Machine-learning estimates, not calculations

| Compound | Symmetry | System | Functional | Result |
|---|---|---|---|---|
| monoclinic ZrO2 | - | Sr at a Zr site paired with a Cr atom at an interstitial site | estimated HSE06 | binding energy for Sr_Zr(0) + Cr_i(+3) → Sr_Zr–Cr_i(+3) 0.36 eV |
| α-Al2O3 | - | Be on Al's site next to interstitial Li | estimated HSE06 | complex binding energy, Be_Al(+1) + Li_i(+1) → Be_Al–Li_i(+2) 0.2 eV |
| polar orthorhombic HfO2 | - | nearest-neighbour configuration of one Te atom in place of a host O atom and a single O interstitial | estimated HSE06 | pair binding energy (Te_O(+4) + O_i(+2) → Te_O–O_i(+6)) 1.62 eV |
| wurtzite GaN | P63mc | Sc on Ga's site next to interstitial O | surrogate HSE06 | binding energy associated with Sc_Ga(0) + O_i(0) → Sc_Ga–O_i(0) 0.56 eV |
| 4H-SiC | - | Sn occupying one C site paired with F at an interstitial site at nearest-neighbour distance | ML-HSE06 | energy gain upon Sn_C(+2) + F_i(+1) → Sn_C–F_i(+3) 0.75 eV |
| diamond cubic Si | Fd-3m | single Cl atom replacing Si immediately neighbouring substitutional Pt on the Si site | ML-HSE06 | binding energy (positive if they attract) (Cl_Si(+1) + Pt_Si(-1) → Cl_Si–Pt_Si(0)) 1.96 eV |
| alpha-quartz SiO2 | P3221 | Ga on O's site next to Lu on Si's site | ML-estimated HSE06 | binding energy (positive if they attract) (between neutral defects) 4.38 eV |
| w-AlN | - | single Al vacancy with the Fe-on-Al substitution as its nearest neighbour | ML-HSE06 | binding energy (positive if they attract) (Fermi level at mid-gap) 0.4 eV |